# Approximate values from a learned model for known or invented materials

When orthorhombic CaBr2 (010) covered by monoclinic Y2GeO5 (10-1) is calculated with ML-r2SCAN+rVV10 (remark: this method failed a lab check), the separation work is 0.8 J m-2.

We ran ML-r2SCAN+rVV10 on cubic Si (111) covered by monoclinic SrNb2O6 (011) (remark: this method failed a lab check) and found that its separation work is 1.4 J m-2.

We ran ML-r2SCAN+rVV10 on trigonal SiO2 (10-10) covered by tetragonal Si3Ge (112) [diamond structure (110)] (remark: this method failed a lab check) and found that its separation work is 2.6 J m-2.

When rhombohedral ZnSnF6 (01-12) covered by α-Ta (110) is calculated with ML-r2SCAN+rVV10 (remark: this method failed a lab check), the separation work is 2.8 J m-2.